These calculated values have been blurred a little, so none is exact.

Question: For a bilayer with WTeS on top of HfSeS (remark: this method failed a lab check: barrier for holes), what is the valence-band edge of HfSeS above that of WTeS in approximate r2SCAN+rVV10 with HSE06 band edges? Answer: 0.0 eV.
We consider PtSSe on PtTe2 (remark: this method failed a lab check: barrier for holes), for which the approximate r2SCAN+rVV10 with HSE06 band edges valence-band edge of PtTe2 above that of PtSSe is about 1.10 eV.
Result for a bilayer with PtSeS on top of In2Se3-tet (remark: this method failed a lab check: barrier for holes), approximate r2SCAN+rVV10 with HSE06 band edges level, valence-band edge of In2Se3-tet above that of PtSeS: 1.08 eV.
The predicted valence-band edge of BiI3 above that of CdI2 for a bilayer with CdI2 on top of BiI3 (remark: this method failed a lab check: barrier for holes), using approximate r2SCAN+rVV10 with HSE06 band edges, is about 0.3 eV.
If you need the valence-band edge of MoTe2 above that of PtSe2 for PtSe2 on MoTe2 (remark: this method failed a lab check: barrier for holes), approximate r2SCAN+rVV10 with HSE06 band edges gives about 0.11 eV.
For MoSe2 on BiTeCl (remark: this method failed a lab check: barrier for holes), approximate r2SCAN+rVV10 with HSE06 band edges gives the valence-band edge of BiTeCl above that of MoSe2 as about -1.74 eV.
The short answer is that the approximate r2SCAN+rVV10 with HSE06 band edges valence-band edge of HfSe2 above that of PtSeTe for a bilayer with PtSeTe on top of HfSe2 (remark: unreliable, as it has next to no gap; this method failed a lab check: barrier for holes) is -0.6 eV.
When a bilayer with Bi2Te2S on top of PtO2 (remark: this method failed a lab check: barrier for holes) is treated with approximate r2SCAN+rVV10 with HSE06 band edges, the valence-band edge of PtO2 above that of Bi2Te2S is about -2.63 eV.
Applied to MoSeS on ZrSe2 (remark: this method failed a lab check: barrier for holes), approximate r2SCAN+rVV10 with HSE06 band edges gives the valence-band edge of ZrSe2 above that of MoSeS as 0.6 eV.
The short answer is that the approximate r2SCAN+rVV10 with HSE06 band edges valence-band edge of PtSeTe above that of BiOCl for a bilayer with BiOCl on top of PtSeTe (remark: this method failed a lab check: barrier for holes) is about 3.06 eV.
Evaluating the valence-band edge of PtSTe above that of GeS for a bilayer with GeS on top of PtSTe (remark: this method failed a lab check: barrier for holes) with approximate r2SCAN+rVV10 with HSE06 band edges gives about 0.3 eV.
[approximate r2SCAN+rVV10 with HSE06 band edges] The valence-band edge of PtTeS above that of MoSi2N4 for a bilayer with MoSi2N4 on top of PtTeS (remark: this method failed a lab check: barrier for holes) is about -0.16 eV.
